ML-HSE06 + spin-orbit coupling gives the In0.25Ga0.75As0.6875Sb0.3125/In0.5Al0.375Ga0.125As interface, pseudomorphic on InP(110) (remark: this method failed a lab check) a hole barrier from the first layer into the second of 0.53 eV.
ML-HSE06 + spin-orbit coupling predicts that the Al0.125Ga0.875N/In0.25Al0.5625Ga0.1875N interface, pseudomorphic on GaN(0001) (remark: this method failed a lab check) has a hole barrier from the first layer into the second of -0.01 eV.
ML-HSE06 + spin-orbit coupling gives the In0.375Ga0.625As0.875Sb0.125/In0.125Al0.125Ga0.75As interface, pseudomorphic on InP(001) (remark: this method failed a lab check) a hole barrier from the first layer into the second of 0.09 eV.
ML-HSE06 + spin-orbit coupling gives the InP/In0.375Ga0.625As interface, pseudomorphic on GaAs(001) (remark: this method failed a lab check) a hole barrier from the first layer into the second of -0.44 eV.